Surrogate-model predictions

When LaSeF(101̄0) covered by RbSmSe₂(101̄1) is calculated with ML-predicted r²SCAN+rVV10, the work of separation (WoS) is 0.6 J/m^2.

When Pm-3m AuZn(110) on Fm-3m Pb(111) is calculated with ML-predicted r²SCAN+rVV10, the work of separation (WoS) is 1.38 J/m^2.

We ran ML-predicted r²SCAN+rVV10 on P6/mmm ThNi2(10-10) on I-42d AgGaS2(110) (remark: this method failed a lab check: work of separation) and found that its work of separation (WoS) is 2.29 J/m^2.

When the Sc(0001)–C49-type HfSi₂(111) interface is calculated with ML-predicted r²SCAN+rVV10 (remark: this method has passed no lab check, and failed one on pairs that react), the interfacial cleavage energy is 3.57 J/m^2.

We ran ML-predicted r²SCAN+rVV10 on F-43m HfPdSn(100) on Fm-3m Xe(100) and found that its work of separation (WoS) is 0.33 J/m^2.

We ran ML-predicted r²SCAN+rVV10 on cubic CuI(110) covered by NbP(101) (remark: this method failed a lab check: work of separation) and found that its work of separation (WoS) is 1.42 J/m^2.

When Tc(0001) covered by TbHg(111) is calculated with ML-predicted r²SCAN+rVV10, the work of separation (WoS) is 3.34 J/m^2.

When Pnma HfSi(001) on P-3m1 ZrSe2(0001) is calculated with ML-predicted r²SCAN+rVV10 (remark: this method failed a lab check: work of separation), the work of separation (WoS) is 0.97 J/m^2.

We ran ML-predicted r²SCAN+rVV10 on TaN(112̄0) (P6̄2m) covered by RuAl(110) and found that its work of separation (WoS) is 3.29 J/m^2.

We ran ML-predicted r²SCAN+rVV10 on LaVO₄(001) covered by LaGa₂(0001) (remark: this method failed a lab check: work of separation) and found that its work of separation (WoS) is 1.83 J/m^2.

When Fe(110) on ZrO2(110) (polar orthorhombic hafnia structure) is calculated with ML-predicted r²SCAN+rVV10 (remark: this method failed a lab check: a work of adhesion's change between two substrates), the interfacial cleavage energy is 2.13 J/m^2.

We ran ML-predicted r²SCAN+rVV10 on Ta₂B(001) covered by HoMg(100) and found that its work of separation (WoS) is 3.44 J/m^2.

When the CuAu(101)–BN(110) (zinc blende type) interface is calculated with ML-predicted r²SCAN+rVV10 (remark: this method failed its lab check), the interfacial cleavage energy is 1.01 J/m^2.

We ran ML-predicted r²SCAN+rVV10 on MgCl₂(0001) covered by Bi₂Te₂Se(0001) and found that its work of separation (WoS) is 0.17 J/m^2.

When YNiSb(110) covered by Ga₂AsP(100) [zincblende (110)] is calculated with ML-predicted r²SCAN+rVV10, the work of separation (WoS) is 1.49 J/m^2.

We ran ML-predicted r²SCAN+rVV10 on cubic CuI(110) covered by RbYS₂(101̄4) and found that its work of separation (WoS) is 0.53 J/m^2.

When YAg(100) covered by tetragonal MoO₂(001) is calculated with ML-predicted r²SCAN+rVV10, the work of separation (WoS) is 4.17 J/m^2.

We ran ML-predicted r²SCAN+rVV10 on AuZn(111) covered by AuSn₄(001) and found that its work of separation (WoS) is 1.49 J/m^2.

We ran ML-predicted r²SCAN+rVV10 on P4/nmm InBi(001) on P-3m1 SiTe2(0001) and found that its work of separation (WoS) is 0.35 J/m^2.

When B₁₃C₂(011̄2) covered by tetragonal YSi₂(101) is calculated with ML-predicted r²SCAN+rVV10, the work of separation (WoS) is 3.11 J/m^2.

We ran ML-predicted r²SCAN+rVV10 on tetragonal HfO₂(101) covered by Ge₂Sb₂Te₅(0001) and found that its work of separation (WoS) is 0.35 J/m^2.

We ran ML-predicted r²SCAN+rVV10 on MgPd(110) covered by Zr(101̄0) and found that its work of separation (WoS) is 2.84 J/m^2.

We ran ML-predicted r²SCAN+rVV10 on BaGeF₆(101̄0) covered by Al(110) (remark: this method failed a lab check: work of separation) and found that its work of separation (WoS) is 0.41 J/m^2.

We ran ML-predicted r²SCAN+rVV10 on Immm Nb3B4(101) on Im-3m Fe(110) and found that its work of separation (WoS) is 4.44 J/m^2.

We ran ML-predicted r²SCAN+rVV10 on V₂MoO₈(010) covered by Ba₂ZnSb₂(011) and found that its work of separation (WoS) is 1.41 J/m^2.

When Os(0001) on GeO2(0001) (quartz structure) is calculated with ML-predicted r²SCAN+rVV10 (remark: this method failed a lab check: a work of adhesion's change between two substrates), the interfacial cleavage energy is 0.68 J/m^2.

When the Hf(0001)–γ-LiAlO2-type LiAlO₂(100) interface is calculated with ML-predicted r²SCAN+rVV10 (remark: this method failed a lab check: a work of adhesion's change between two substrates), the interfacial cleavage energy is 0.89 J/m^2.

We ran ML-predicted r²SCAN+rVV10 on Ba₂ZnAs₂(010) covered by LaMg(111) (remark: this method failed a lab check: work of separation) and found that its work of separation (WoS) is 0.97 J/m^2.

When V₅Si₃(100) covered by MoGe₂(001) is calculated with ML-predicted r²SCAN+rVV10, the work of separation (WoS) is 4.2 J/m^2.

When Mo₃Ge(111) covered by Cu(111) is calculated with ML-predicted r²SCAN+rVV10, the work of separation (WoS) is 3.36 J/m^2.

We ran ML-predicted r²SCAN+rVV10 on P4/nmm BiOI(001) on I4/mcm RbN3(112) and found that its work of separation (WoS) is 0.23 J/m^2.

We ran ML-predicted r²SCAN+rVV10 on PdF₄(110) covered by PtGe(001) (remark: this method failed a lab check: work of separation) and found that its work of separation (WoS) is 2.79 J/m^2.